Estimates, from a fitted model

Columns: ML-estimated fundamental band gap [electron volts]; ML-estimated Debye temperature [K]; ML-estimated energy of formation [eV/atom]
Al$_{0.02}$Ga$_{0.98}$I$_{2}$ is 2.93 116 -0.62
Cs$_{3}$V$_{9}$Ge$_{4}$S$_{32}$ is 1.32 215 -0.82
Ge$_{0.56}$Al$_{0.44}$ is 0.95 354 -0.06
Ag$_{0.32}$Na$_{2.68}$YCl$_{6}$ (#148) is 5.02 218 -2.20
In$_{3}$As$_{3}$O$_{11}$ is 3.94 382 -1.69
Li$_{4}$Lu$_{4}$SeO$_{11}$ is 4.79 417 -2.90
GaAgSO is 2.51 250 -1.04
Ge$_{0.99}$Sn$_{0.01}$S$_{2}$ is 3.49 243 -0.43
In$_{0.9}$As$_{0.1}$Ga$_{0.11}$P$_{0.89}$ is 1.37 302 -0.36
Zn$_{0.94}$Y$_{0.06}$O is 3.23 419 -1.92
HfAgTlS$_{3}$ is 1.58 183 -1.03
Sr$_{0.92}$Ba$_{0.08}$N$_{2}$O$_{6}$ is 4.84 287 -1.14
Ba9Na4Li2N8 is 1.08 207 -0.49
Sn$_{0.92}$Ir$_{0.08}$O$_{2}$ is 3.42 528 -1.88
BaSrZnAs$_{2}$ is 1.09 240 -1.07
Cd0.8Pb0.2SnO3 (Pnma) is 3.08 422 -1.71